compound  space group  theory  result
orthorhombic Au4 Ba1 Ca3  P21212, no. 18  ML-r2SCAN  direction-averaged coefficient of linear thermal expansion (CLTE) at room temperature 17.5 ppm/K
cubic Ce2 Ga1  Fd-3m, no. 227  ML-r2SCAN  direction-averaged coefficient of linear thermal expansion (CLTE) at room temperature 12.7 ppm/K
hexagonal In1 S6 Y3  P63mc, no. 186  ML-r2SCAN  direction-averaged coefficient of linear thermal expansion (CLTE) at room temperature 8.1 ppm/K
orthorhombic N3 Ta1 Th1  Pnma, no. 62  ML-r2SCAN, quasi-harmonic to first order  mean linear thermal expansion coefficient at room temperature from r2SCAN 9.5 ppm/K
cubic C3 Ti4  I-43d, no. 220  ML-r2SCAN, quasi-harmonic to first order  mean linear thermal expansion coefficient at room temperature from r2SCAN 6.1 ppm/K
tetragonal N4 Rh1 Ta6  I4/mmm, no. 139  ML-r2SCAN, quasi-harmonic to first order  mean linear thermal expansion coefficient at room temperature from r2SCAN 6.0 ppm/K
NdPdAs2  P4/nmm  ML-r2SCAN, quasi-harmonic to first order  mean linear thermal expansion coefficient at room temperature from r2SCAN 14.6 ppm/K
cubic Cr1 Fe2 Ru1  Fm-3m, no. 225  ML-r2SCAN  direction-averaged coefficient of linear thermal expansion (CLTE) at room temperature 10.1 ppm/K
monoclinic Cs1 Lu1 O3  P21/c, no. 14  ML-r2SCAN+U  direction-averaged coefficient of linear thermal expansion (CLTE) at room temperature 14.2 ppm/K
monoclinic Bi3 Ca1 Ga4 In7  C2/m, no. 12  ML-r2SCAN, quasi-harmonic to first order  mean linear thermal expansion coefficient at room temperature from r2SCAN 20.9 ppm/K
orthorhombic Hf2 Mg1 O5  Cmcm, no. 63  ML-r2SCAN, quasi-harmonic to first order  mean linear thermal expansion coefficient at room temperature from r2SCAN 5.1 ppm/K
HgIn2Se2  R-3m  ML-r2SCAN+rVV10  direction-averaged coefficient of linear thermal expansion (CLTE) at room temperature 15.7 ppm/K
orthorhombic Mg1 Ni4 P3 Ta4  Pmc21, no. 26  ML-r2SCAN  direction-averaged coefficient of linear thermal expansion (CLTE) at room temperature 8.5 ppm/K
hexagonal Al2 O5 W1  P63/mcm, no. 193  ML-r2SCAN, quasi-harmonic to first order  mean linear thermal expansion coefficient at room temperature from r2SCAN 4.3 ppm/K
orthorhombic Ge1 N28 Ti25  Imm2, no. 44  ML-r2SCAN  direction-averaged coefficient of linear thermal expansion (CLTE) at room temperature 7.9 ppm/K
tetragonal Gd6 O11 Si1  I41/amd, no. 141  ML-r2SCAN  direction-averaged coefficient of linear thermal expansion (CLTE) at room temperature 8.4 ppm/K
cubic Al3 In2 O12 Y3  Ia-3d, no. 230  ML-r2SCAN, quasi-harmonic to first order  mean linear thermal expansion coefficient at room temperature from r2SCAN 6.7 ppm/K
cubic Bi1 Ga1 Mo1 Ti1  F-43m, no. 216  ML-r2SCAN, quasi-harmonic to first order  mean linear thermal expansion coefficient at room temperature from r2SCAN 12.2 ppm/K
cubic Ag9 Mg2 S28 Sc12  I-43d, no. 220  ML-r2SCAN, quasi-harmonic to first order  mean linear thermal expansion coefficient at room temperature from r2SCAN 11.2 ppm/K
OPd4  I4/m  ML-r2SCAN, quasi-harmonic to first order  mean linear thermal expansion coefficient at room temperature from r2SCAN 11.5 ppm/K
hexagonal C1 Ga2 Mo2  P63/mmc, no. 194  ML-r2SCAN  direction-averaged coefficient of linear thermal expansion (CLTE) at room temperature 7.7 ppm/K
hexagonal Al12 Ge1 La2 O29 Se3  P-62m, no. 189  ML-r2SCAN  direction-averaged coefficient of linear thermal expansion (CLTE) at room temperature 5.3 ppm/K
orthorhombic Al6 Cu3 Fe3 In12 Ni4  Pmc21, no. 26  ML-r2SCAN, quasi-harmonic to first order  mean linear thermal expansion coefficient at room temperature from r2SCAN 14.8 ppm/K
orthorhombic Ba1 N4 Ti3  Cmmm, no. 65  ML-r2SCAN, quasi-harmonic to first order  mean linear thermal expansion coefficient at room temperature from r2SCAN 9.8 ppm/K
BaNd2In2O7  P42/mnm  ML-r2SCAN  direction-averaged coefficient of linear thermal expansion (CLTE) at room temperature 9.1 ppm/K
trigonal Ge1 In1 N3 Zn1  P3m1, no. 156  ML-r2SCAN, quasi-harmonic to first order  mean linear thermal expansion coefficient at room temperature from r2SCAN 5.7 ppm/K
Ca2Cu5Zn12  R-3m  ML-r2SCAN  direction-averaged coefficient of linear thermal expansion (CLTE) at room temperature 19.0 ppm/K
tetragonal Cr1 Ga2 Ta1 W2  I4/mmm, no. 139  ML-r2SCAN  direction-averaged coefficient of linear thermal expansion (CLTE) at room temperature 7.5 ppm/K
orthorhombic C2 Gd1 Pd1  Amm2, no. 38  ML-r2SCAN, quasi-harmonic to first order  mean linear thermal expansion coefficient at room temperature from r2SCAN 8.3 ppm/K
rhombohedral In1 Li1 O2  R-3m, no. 166  ML-r2SCAN  direction-averaged coefficient of linear thermal expansion (CLTE) at room temperature 20.2 ppm/K
monoclinic Ag2 F7 Sc1 Zn1  C2, no. 5  ML-r2SCAN, quasi-harmonic to first order  mean linear thermal expansion coefficient at room temperature from r2SCAN 14.2 ppm/K
monoclinic Ce1 N6 Zn1 Zr3  P21/m, no. 11  ML-r2SCAN, quasi-harmonic to first order  mean linear thermal expansion coefficient at room temperature from r2SCAN 8.8 ppm/K